ML estimates (not first-principles results)

1. Li2AlBO4 (I-4, no. 82), (100) slab, from the bulk band edges: ML-r2SCAN E_vac − E_VBM 7.85 eV
2. KGdHfO4 (Cmcm, no. 63), (010) slab, from the bulk band edges: ML-r2SCAN+U E_vac − E_VBM 4.27 eV
3. Y4ScTi2Mn4O15 (Cc, no. 9), (010) slab, from the bulk band edges: ML-HSE06 E_vac − E_VBM 4.44 eV
4. FeS2O4 (C2/c, no. 15), (10-1) slab, from the bulk band edges: ML-r2SCAN+rVV10 E_vac − E_VBM 5.39 eV
5. W4B4Se11S (P-3m1, no. 164), (01-12) slab, from the bulk band edges: ML-r2SCAN E_vac − E_VBM 5.22 eV
6. AgHg2AlTe4 (I-42m, no. 121), (001) slab, from the bulk band edges: ML-HSE06 E_vac − E_VBM 5.30 eV
7. MgZnSiO4 (I212121), (010) surface, from the bulk band edges: ML-r2SCAN E_vac − E_VBM 7.79 eV
8. Tl2Na2Hf3Se8 (C2/m, no. 12), (20-1) slab, from the bulk band edges: ML-r2SCAN+rVV10 E_vac − E_VBM 4.40 eV
9. Sr3Y4TlCrO11 (I-42m), (001) surface, from the bulk band edges: ML-HSE06 E_vac − E_VBM 4.42 eV
10. IOCl3 (P212121, no. 19), (102) slab, from the bulk band edges: ML-r2SCAN+rVV10 E_vac − E_VBM 7.28 eV
11. Sc12GeO20 (I23, no. 197), (110) slab, from the bulk band edges: ML-r2SCAN E_vac − E_VBM 6.40 eV
12. CaMoO4 (I41/a, no. 88), (101) slab, from the bulk band edges: ML-r2SCAN E_vac − E_VBM 6.59 eV
13. Ga3VO7 (C2, no. 5), (110) slab, from the bulk band edges: ML-HSE06 E_vac − E_VBM 8.99 eV
14. AgCdAlSe3 (Cm, no. 8), (201) slab, from the bulk band edges: ML-r2SCAN+rVV10 E_vac − E_VBM 5.48 eV
15. Pb7PdTi16O40 (Amm2, no. 38), (122) slab, from the bulk band edges: ML-r2SCAN E_vac − E_VBM 5.71 eV
16. BaGeO3 (Pm-3m, no. 221), (100) slab, from the bulk band edges: ML-HSE06 E_vac − E_VBM 5.86 eV
17. Ca2HfTiO6 (P21/m, no. 11), (201) slab, from the bulk band edges: ML-HSE06 E_vac − E_VBM 7.12 eV
18. Na2O2 (C2/m), (20-1) surface, from the bulk band edges: ML-r2SCAN E_vac − E_VBM 3.00 eV
19. NaIrS2 (P-3m1, no. 164), (10-12) slab, from the bulk band edges: ML-r2SCAN+rVV10 E_vac − E_VBM 4.54 eV
20. CuSc2TeO6 (P-1, no. 2), (100) slab, from the bulk band edges: ML-HSE06 E_vac − E_VBM 5.80 eV
21. AlVO4 (Cmm2, no. 35), (201) slab, from the bulk band edges: ML-HSE06 E_vac − E_VBM 8.61 eV
22. Ni2In2O5 (P-3m1), (0001) surface, from the bulk band edges: ML-r2SCAN+U E_vac − E_VBM 6.52 eV
23. GaCrSbO6 (P42nm), (110) surface, from the bulk band edges: ML-r2SCAN E_vac − E_VBM 7.03 eV
24. TaVO5 (Pnma, no. 62), (101) slab, from the bulk band edges: ML-HSE06 E_vac − E_VBM 10.14 eV